| compound | functional | remark | result |
|---|---|---|---|
| non-crystalline Se-As-Te-Si (22 at.% As, 7 at.% Te and 6 at.% Si, balance Se) | ML-r2SCAN+D3 | a learned potential made the glass | estimated energy gap excluding band tails 1.62 eV |
| non-crystalline Se-As-Sb (20 at.% As and 9 at.% Sb, balance Se) | ML-HSE | a learned potential made the glass | estimated energy gap excluding band tails 1.92 eV |
| non-crystalline Se-Ge-Np (32 at.% Ge and 4 at.% Np, balance Se) | ML-HSE | a learned potential made the glass | estimated energy gap excluding band tails 2.19 eV |
| amorphous As88Mg7Ti5 oxynitride with 33% N | ML-r²SCAN | a learned potential made the glass | estimated E_g including tail states 2.20 eV |
| non-crystalline lanthanum silicon aluminum oxide (La0.6Si0.35Al0.05O1.675) | ML-r²SCAN | a learned potential made the glass | estimated E_g including tail states 4.40 eV |
| non-crystalline germanium aluminum oxide (Ge0.73Al0.27O1.865) | ML-r²SCAN | a learned potential made the glass | estimated E_g including tail states 3.63 eV |
| non-crystalline Si17.4Ta16.7O44.1N21.7 | ML-r²SCAN | a learned potential made the glass | estimated E_g including tail states 2.45 eV |
| amorphous Si94Sc6 oxynitride with 12% N | ML-HSE | a learned potential made the glass | estimated E_g including tail states 4.91 eV |
| non-crystalline Si19.2La18.5O54.9N7.5 | ML-HSE | a learned potential made the glass | estimated E_g including tail states 4.81 eV |
| non-crystalline Si33.3La2.9O49.8N14 | ML-HSE | a learned potential made the glass | estimated E_g including tail states 4.66 eV |
| non-crystalline Si-Ta-O (cation ratio Si:Ta = 83:17) | ML-r²SCAN | a learned potential made the glass | estimated E_g including tail states 4.41 eV |
| amorphous Si73Al22Ti5 oxynitride with 17% N | ML-r²SCAN | a learned potential made the glass | estimated E_g including tail states 2.60 eV |
| amorphous As24Ge15Se40S21 | ML-HSE | a learned potential made the glass | estimated energy gap excluding band tails 2.45 eV |
| non-crystalline Se-Sb-S-Si (19 at.% Sb, 15 at.% S and 14 at.% Si, balance Se) | ML-r2SCAN+D3 | a learned potential made the glass | estimated energy gap excluding band tails 1.88 eV |
| non-crystalline S-Ge-Te (24 at.% Ge and 14 at.% Te, balance S) | ML-HSE | a learned potential made the glass | estimated energy gap excluding band tails 2.55 eV |
| non-crystalline Si24.5Y10.1Al4.3O42.2N18.9 | ML-HSE | a learned potential made the glass | estimated E_g including tail states 4.57 eV |
| amorphous Ge16As12Si8Te55Se9 | ML-HSE | a learned potential made the glass | estimated energy gap excluding band tails 1.47 eV |
| non-crystalline Si18.4Al17.6Ti4O37.8N22.2 | ML-HSE | a learned potential made the glass | estimated E_g including tail states 3.22 eV |
| amorphous Si52La48 oxide | ML-HSE | a learned potential made the glass | estimated E_g including tail states 5.73 eV |
| amorphous Sb61Ta31Sc8 oxide | ML-HSE | a learned potential made the glass | estimated E_g including tail states 3.95 eV |
| non-crystalline La-doped Ga2O3 (24 cation % La) | ML-r²SCAN | a learned potential made the glass | estimated E_g including tail states 3.51 eV |
| non-crystalline Te-As-Si (34 at.% As and 18 at.% Si, balance Te) | ML-r2SCAN+D3 | a learned potential made the glass | estimated energy gap excluding band tails 1.20 eV |
| amorphous As62Y38 oxynitride with 40% N | ML-HSE | a learned potential made the glass | estimated E_g including tail states 3.52 eV |
| non-crystalline lanthanum silicon aluminum oxide (La0.45Si0.33Al0.22O1.665) | ML-r²SCAN | a learned potential made the glass | estimated E_g including tail states 4.43 eV |
| non-crystalline Si25.8Sc8.8Ti2.2O51.2N12 | ML-r²SCAN | a learned potential made the glass | estimated E_g including tail states 2.76 eV |
| non-crystalline S-Si-Ge-Se (26 at.% Si, 10 at.% Ge and 6 at.% Se, balance S) | ML-r2SCAN+D3 | a learned potential made the glass | estimated energy gap excluding band tails 2.62 eV |
| non-crystalline silicon strontium scandium oxide (Si0.53Sr0.37Sc0.1O1.58) | ML-HSE | a learned potential made the glass | estimated E_g including tail states 5.50 eV |
| non-crystalline (Ga0.59La0.28Y0.13)2O3 | ML-r²SCAN | a learned potential made the glass | estimated E_g including tail states 3.68 eV |
| non-crystalline lanthanum tellurium oxide (La0.65Te0.35O1.675) | ML-HSE | a learned potential made the glass | estimated E_g including tail states 4.07 eV |
| amorphous As90Sr10 oxynitride with 12% N | ML-r²SCAN | a learned potential made the glass | estimated E_g including tail states 2.74 eV |
| non-crystalline Se-As (41 at.% As, balance Se) | ML-HSE | a learned potential made the glass | estimated energy gap excluding band tails 2.18 eV |
| amorphous Ge29Ga16Se55 | ML-HSE | a learned potential made the glass | estimated energy gap excluding band tails 2.13 eV |